| formula | functional | remark | estimated Tauc gap [eV] |
|---|---|---|---|
| a-SiMgTiZnOx (Si:Mg:Ti:Zn = 44:23:21:12) | ML-r2SCAN with HSE06's shift | a learned potential made the glass; this method failed a lab check | 4.53 |
| Hf0.66Ti0.34O2 glass | ML-r2SCAN with HSE06's shift | a learned potential made the glass; this method failed a lab check | 4.27 |
| In15Se78Te7 glass | ML-r2SCAN with HSE06's shift | a learned potential made the glass; this method failed a lab check | 1.15 |
| As10In49Se41 glass | ML-r2SCAN with HSE06's shift | a learned potential made the glass; this method failed a lab check | 0.64 |